Approximate values from a learned model for possibly hypothetical materials.

β-Al0.5In0.5GaO3/β-Al1.5In0.25Ga0.25O3 on β-Al1.5In0.25Ga0.25O3(001) | an ML model of a dielectric-dependent hybrid+SOC (remark: this method failed a lab check) | hole barrier from the first layer into the second: 0.57 eV
LaAl0.75Sc0.25O3/AgTa0.5Sb0.5O3 on AgTa0.25Sb0.75O3(001) | an ML model of a dielectric-dependent hybrid+SOC (remark: this method failed a lab check) | hole barrier from the first layer into the second: -0.32 eV
β-Ga2O3/β-Al1.5Ga0.5O3 interface, strained to β-Al1.5In0.25Ga0.25O3 (010) | an ML model of a dielectric-dependent hybrid+SOC (remark: this method failed a lab check) | hole barrier from the first layer into the second: 0.15 eV
β-AlIn0.5Ga0.5O3/β-Al0.5Ga1.5O3 interface, strained to β-Al1.5Ga0.5O3 (010) | an ML model of a dielectric-dependent hybrid+SOC (remark: this method failed a lab check) | hole barrier from the first layer into the second: -0.02 eV
β-Al0.75In0.25GaO3/β-Al0.75In0.5Ga0.75O3 on β-Ga2O3(010) | an ML model of a dielectric-dependent hybrid+SOC (remark: this method failed a lab check) | hole barrier from the first layer into the second: -0.03 eV
β-Al0.25Ga1.75O3/β-Al1.25In0.25Ga0.5O3 interface, strained to β-Al0.75Ga1.25O3 (001) | an ML model of a dielectric-dependent hybrid+SOC (remark: this method failed a lab check) | hole barrier from the first layer into the second: 0.18 eV
β-Al1.25In0.25Ga0.5O3/β-Al0.75In0.25GaO3 interface, strained to β-Ga2O3 (010) | an ML model of a dielectric-dependent hybrid+SOC (remark: this method failed a lab check) | hole barrier from the first layer into the second: -0.16 eV
β-Al0.5In0.5GaO3/β-Al0.25Ga1.75O3 interface, strained to β-AlIn0.25Ga0.75O3 (001) | an ML model of a dielectric-dependent hybrid+SOC (remark: this method failed a lab check) | hole barrier from the first layer into the second: 0.25 eV